| formula | symmetry | functional | shear modulus [GPa] |
|---|---|---|---|
| CuAuTe4 | P2/c | ML-r2SCAN+rVV10 | 24.3 |